Zr (I-43m), W as a dilute alloying solute / ML-r²SCAN / impurity solution energy relative to its pure element: 1.20 eV
Bi (C2/m), dilute Y solute / ML-r²SCAN+rVV10 / impurity solution energy relative to its pure element: -1.32 eV
Au (Fm-3m), dilute Ru solute / ML-r²SCAN / impurity solution energy relative to its pure element: 1.41 eV
Ag (P63/mmc), Mn as a dilute alloying solute / ML-r²SCAN / impurity solution energy relative to its pure element: 0.23 eV